These calculated values have been blurred a little, so none is exact

formula, symmetry, case, theory, remark, result
α-quartz SiO2, -, N on O's site next to N on O's site, approximate HSE06, the host may rearrange around N_O–N_O(0); N_O–N_O(0) may not be converged, E_B (neutral) 1.33 eV
4H-SiC, -, phosphorus on the carbon site next to a carbon interstitial, approximate HSE06, -, binding energy (positive if they attract) (P_C(+1) + C_i(0) → P_C–C_i(+1)) 0.03 eV
monoclinic HfO2, P21/c, Si_Hf-W_Hf pair, approximate HSE06, some electrons of Si_Hf–W_Hf(-3) may be the host's own, ε(-2/-3) referenced to the valence band edge 5.26 eV
α-Al2O3, -, single C atom replacing Al next to a vacancy on the Al sublattice, approximate HSE06, v_Al(+2) can rearrange into a lower defect; the host may rearrange around v_Al(+2); v_Al can rearrange into a lower defect, binding energy (positive if they attract) (C_Al(+1) + v_Al(+2) → C_Al–v_Al(+3)) 0.8 eV
"Hf0.5Zr0.5O2 in hafnia's polar orthorhombic form, with Hf and Zr in alternate (001) planes", -, 1NN complex of one H atom in an interstitial position with the Ti_Hf substitutional defect, approximate HSE06, -, transition level above valence band (+1/0) 3.63 eV
wurtzite GaN, -, substitutional P on the N site next to Be on the Ga sublattice, approximate HSE06, Be_Ga–P_N can rearrange into a lower defect, "+1/0 level, VBM-referenced 1.16 eV"
silicon, -, 1NN complex of a single Cu interstitial with the Ga_Si substitutional defect, approximate HSE06, -, binding energy (positive if they attract) (Fermi level at mid-gap) 0.76 eV